Machine-learning estimates for materials that may not exist (not simulated directly)

We ran ML-r2SCAN on Mg on Sc's site in Sc2O3 (space group Ia-3) (remark: further charges may be stable) and found that its transition level above valence band (0/-1) is 0.89 eV.
We ran ML-r²SCAN+rVV10 on bismuth telluride (space group P63/mmc) and found that its estimated band gap is 0.68 eV.